Estimates, from a fitted model

# ML-estimated Debye temperature θ_D [K]
Ru3Lu 278
SnZn2Eu5 165
Ce0.25Nd0.75S 278
Ir2Ce4Sm2O13 359
LaNi0.756Co0.084Bi2.04 188
Mn2KI 182
RuSn0.6Al2.4 391
B2TmFe3 465
Pb0.3Sn0.84Se0.16Te0.7 172
BRu3 439
SbCd2InO6 399
YbAsAu 197
VCa2P3 365
AlLi3As2 424
Ce3SnS2 253
NiKC3F6 275
WSrO3 437
Re5Si3 347
NiO6SrTe 389
Eu6SeO12 (space group R-3) 363
Cr0.8Mo0.2B2 869
IrYSr2C6 356
Nb2CeSrTe8 174
Ag3As0.92Sb0.08S3 137
Rh0.9Cd0.1 420
Mo21Co21C4 483
Ga3Yb 260
GaMo5 428
Sb2Se0.06S2.94 212
PtZnSr3S6 281
NbZr3O 316
Bi2ZnCs2O5 184